CdYGeC3N7 [Cm, no. 8] by ML-r2SCAN + SOC → r2SCAN band gap with spin-orbit coupling 3.1 eV
Sc3O3N [P-1, no. 2], native O interstitial (O_i), optimal growth conditions for forming the defect by ML-r2SCAN with HSE06 band edges (remark: further charges may be stable) → E_f(q = +2, E_F = E_VBM) 2.1 eV
InBeNaCl4 [P21/m, no. 11] by ML-r2SCAN+rVV10 shifted to the HSE06 gap → E_onset (direct absorption, α = 1/μm) 4.8 eV
Pt9VHf2 [P-3m1, no. 164] by ML-DFT (r2SCAN) → Debye temperature θ_D 320 K
Pt2AsTe [P-6m2, no. 187] by ML-DFT (r2SCAN) → ρλ along the worst axis 11 ×10⁻¹⁶ Ω m²
RbZnCO3F [P-6c2, no. 188], 300 K by ML-DFT (r2SCAN) → upper cut-off frequency enclosing 90% of the integrated spectral thermal conductivity κ(ω) 177 1/cm
MgBa2Ge3 [Fmmm, no. 69] by ML-DFT (r2SCAN) → imaginary part of the dielectric constant due to interband transitions at 1 eV 14
Bi4In3 [I4/mmm, no. 139] by ML-DFT (r2SCAN) → imaginary part of the dielectric constant due to interband transitions at 1.5 eV 35